Estimated by a model fitted to DFT

hexagonal Hf₅Si₃(101̄0) on cubic ZrN(100) was studied in ML-estimated r2SCAN+rVV10, where its separation work equals 3.1 J m-2.

Within ML-estimated r2SCAN+rVV10, Sb(0001) deposited on B-terminated TiB₂(0001) (remark: this method has passed no lab check, and failed one on pairs that react) is found to have an ideal work of separation (W_sep) of 1.4 J m-2.

Within ML-estimated r2SCAN+rVV10, marcasite-type NiSb₂(010) on cubic KZnF₃(100) (remark: this method failed a lab check: work of separation) is found to have a separation work of 0.4 J m-2.

Within ML-estimated r2SCAN+rVV10, Pm-3m Sc3InN(110) on Pnma TiSi(210) is found to have a separation work of 2 J m-2.

tetragonal Ca₄Sb₂O(001) on half-Heusler YPtSb(100) was studied in ML-estimated r2SCAN+rVV10, where its separation work equals 1.6 J m-2.

B32 LiGa(100) on trigonal TiSe₂(0001) was studied in ML-estimated r2SCAN+rVV10, where its separation work equals 0.8 J m-2.

Within ML-estimated r2SCAN+rVV10, orthorhombic GdAlO₃(001) on monoclinic ScTaO₄(110) is found to have a separation work of 2.4 J m-2.

Within ML-estimated r2SCAN+rVV10, orthorhombic Sb₂Se₃(100) on B3 BeTe(110) is found to have a separation work of 0.3 J m-2.

Within ML-estimated r2SCAN+rVV10, Im-3m W(110) on R-3m Sr2NI(0001) (remark: this method failed a lab check: work of separation) is found to have a separation work of 0.4 J m-2.

Within ML-estimated r2SCAN+rVV10, Pt3Sn(111) on C-ended WC(0001) (tungsten carbide structure) (remark: this method has passed no lab check, and failed one on pairs that react) is found to have an ideal work of separation (W_sep) of 4.1 J m-2.

L12 NbRh₃(110) on body-centered cubic Mo(111) was studied in ML-estimated r2SCAN+rVV10, where its separation work equals 5.4 J m-2.

Within ML-estimated r2SCAN+rVV10, rutile-type IrO₂(110) on rhombohedral Tl₂O(0001) (remark: this method failed a lab check: work of separation) is found to have a separation work of 1 J m-2.